| crystal | symmetry | case | functional | remark | result |
|---|---|---|---|---|---|
| KSmF4 | Pnma, #62 | - | ML-r²SCAN | - | effective mass of holes 12.6 m₀ |
| TiO2(101) [P42/mnm] with a tetragonal Ca4Sb2O(001) overlayer | - | - | ML-r2SCAN+rVV10 | this method failed a lab check | work of separation (WoS) 0.94 J m⁻² |
| MgIn2Te2P2 | P1, #1 | - | ML-r2SCAN and r2SCAN+rVV10 | - | static relative permittivity 13.4 |
| Ra2Sr4Mg2ZnAs6 | Ibam, #72 | - | ML-r2SCAN+rVV10 | without LO-TO splitting | highest optical phonon frequency at Γ 284 cm-1 |
| amorphous Mg0.8Sc0.2O0.94N0.1 on GaN | - | - | ML-r2SCAN with hybrid band edges | a learned potential made the glass; this method failed a lab check | conduction band discontinuity (barrier for electrons) 0.88 eV |
| Ac6Mg23Sb | Fm-3m, #225 | interchange of one Ac atom and one Mg atom, charge: 0 | ML-r²SCAN | - | formation energy of a close antisite pair 1.69 eV |
| Cu3RuO6 | Cmmm, #65 | (021) facet | ML-RPBE | - | E_ads(C) from RPBE 3.14 eV |
| SrCaO(O2) | P4/nmm | - | ML-r2SCAN+U and HSE06 | - | static relative permittivity 19.5 |
| U2Mn6SiGe3 | P4mm, #99 | - | ML-PBEsol | - | estimated VBM–CBM gap 0.00 eV |
| In2GaAlSe6 | C2/c, #15 | - | ML-G0W0 with spin-orbit coupling | - | estimated VBM–CBM gap 2.15 eV |
| trigonal Ac2O3(0001) on top of rhombohedral YOF(01-12), coincidence cell 2 | - | - | ML-r2SCAN+rVV10 with HSE06 band edges | - | band offset VBM(Ac2O3) − VBM(YOF) 1.04 eV |
| melt-quenched amorphous Sn0.51In0.31Al0.18O1.755 | - | - | ML-r2SCAN+rVV10 | a learned potential made the glass | energy of formation -2.00 eV/atom |
| Pr3NS3 | Pnma, #62 | (011) facet | ML-r²SCAN | 4f levels left out | IP 5.23 eV |
| Ca6C3Ta5N14 | P-3, #147 | - | ML-r²SCAN | - | shear modulus 64 GPa |
| Sr9LaMnAl9N18 | P-1, #2 | (10-1) facet | ML-LDA | - | IP 2.20 eV |
| ScGa3S6 | P31, #144 | neutral vacancy on the S sublattice, S-rich growth conditions | ML-r²SCAN | - | ΔEf 2.07 eV |
| YbLuGeSe4 | P-3m1, #164 | - | ML-r2SCAN+rVV10 | - | ΔHf -1.43 eV/atom |
| Sc4Au6O19 | I23, #197 | - | ML-HSE06 | - | estimated VBM–CBM gap 0.07 eV |
| V4IrInC2 | P-6m2, #187 | - | ML-r²SCAN | - | Drude plasma frequency 3.29 eV |
| YIn8Ag4IrRh2 | P4/mmm, #123 | - | ML-r²SCAN | - | Drude plasma frequency 4.76 eV |
| rhombohedral NaYS2(10-14) with an antifluorite K2S(110) overlayer, coincidence cell 4 | - | - | ML-r2SCAN+rVV10 | this method failed a lab check | work of separation (WoS) 0.50 J m⁻² |
| F-43m CdTe(110) on P-6m2 WC(10-10) | - | - | ML-r2SCAN+rVV10 | this method failed a lab check | work of separation (WoS) 1.06 J m⁻² |
| Mn5Ru6Ga | Cmmm | (061) surface | ML-r²SCAN | - | workfunction 4.46 eV |
| Ba2Cd2As3 | C2/m | - | ML-r2SCAN+rVV10 | - | electron band mass 0.30 m₀ |